Approximate values from a learned model for known or invented materials (not simulated directly)

Formula  Symmetry  Functional  Elastic modulus c66 [GPa]
GaMo2Nb3  P4/mmm, No. 123  ML-r²SCAN  68.4
SrSc4Ag4  I4/m  ML-r²SCAN  25.2
Cu2ZnAl8  P4/mmm  ML-r²SCAN  43.0
CoGa5Ir6  Immm, No. 71  ML-r²SCAN  106.5
CaCu2F8Zn  P-1, No. 2  ML-r²SCAN  27.3
Ca2Y4Hf3Pd3  Amm2  ML-r²SCAN  30.5
CoGeLa  I4/mmm, No. 139  ML-r²SCAN  54.6
HfP2Zn  P4/nmm, No. 129  ML-r²SCAN  80.2
In4Fe3Ru  P4/mmm  ML-r²SCAN  57.8
ErRuGe  Pnma  ML-r²SCAN  63.7
LiNb2O4  Immm  ML-r²SCAN  65.9
CdPd2  I4/mmm, No. 139  ML-r²SCAN  43.5
Co3Mo6Nb2O28Ti4  Cmmm, No. 65  ML-r2SCAN+U  60.8
Cs4SSe2Te3  P1, No. 1  ML-r2SCAN+rVV10  9.6
ScMnAu4  C2/m  ML-r²SCAN  62.5
Mn3Na2O24P6Sn  P1, No. 1  ML-r2SCAN+U  45.8
Cu7TaTi4Zn2  Imm2, No. 44  ML-r²SCAN  70.7
Ac9CaH15N9O  Cc, No. 9  ML-r2SCAN+rVV10  30.1
Nb5Rh4Ir  P4/mmm  ML-r²SCAN  40.9
Ni3Np3O13Zn  Pmmn, No. 59  ML-r²SCAN  47.5
Au3Ca4Zn  Pmm2, No. 25  ML-r²SCAN  25.2
LiMgPdSi  F-43m, No. 216  ML-r²SCAN  71.7
Bi6O20Ta4Zn  P1, No. 1  ML-r²SCAN  60.3
Al12Co3HfOs6Sc  P2_1/m, No. 11  ML-r²SCAN  109.6
Ir4S8Tl  Pc, No. 7  ML-r²SCAN  47.0
La2NiPtV  P4/nmm  ML-r²SCAN  26.6
NaFeO(PO4)  P21/c  ML-r2SCAN+U  37.9
CuF3GeO  Fddd, No. 70  ML-r2SCAN+U  16.7
Sc2Be3In4Te3  P-1  ML-r²SCAN  25.8
EuH2K3O22S6  P2_1, No. 4  ML-r²SCAN  14.2
O8Ta2Zr  C2/c, No. 15  ML-r²SCAN  56.2
ZnRuNbO6  P42nm  ML-r²SCAN  176.8